Estimated by a model fitted to DFT

crystal & method & interfacial work of separation [J/m2] \\
\hline
orthorhombic GeS (100)/cubic Xe (110) interface & ML-estimated r²SCAN+rVV10 & 0.16 \\